Calculated results with some random noise added

| compound | case | theory | energy gain upon La_Hf(-1) + v_O(-2) → La_Hf–v_O(-3) [eV] |
|---|---|---|---|
| polar orthorhombic HfO2 | vacancy left by a missing O atom as a nearest neighbour of the La-on-Hf substitution | approximate HSE06 | 0.44 |